Machine-learning estimates, not calculations

| crystal | space group | case | functional | remark | result |
|---|---|---|---|---|---|
| hafnia (HfO2) | Pca21 | interstitial Li atom paired with an O self-interstitial (Li_i–O_i) | surrogate HSE06 | shallow levels aren't counted | transition level ε(+1/-1) measured from the VBM 2.06 eV |
| indium phosphide (InP) | - | Ga dopant on a P site paired with a Si dopant on an In site (Ga_P–Si_In) | ML-HSE06 | shallow levels aren't counted | transition level ε(0/-1) measured from the VBM 0.85 eV |